amorphous AgAsS (atomic ratio Ag:As:S = 16:23:61) / ML-r2SCAN with HSE06's shift (remark: a learned potential made the glass; this method failed a lab check) / predicted band gap energy by the Tauc method 1.60 eV
InPd2Zn in #62, (010) slab / ML-r2SCAN+rVV10 / γ_surf 1.38 J/m2
Zn2SiO4(11-20) on a Sc2S3(001) substrate / ML-r2SCAN+rVV10 (remark: this method failed a lab check) / work of separation W_sep 1.17 J/m2
ZrC(100) on a Zr(0001) substrate / ML-r2SCAN+rVV10 (remark: this method failed a lab check) / work of separation W_sep 3.27 J/m2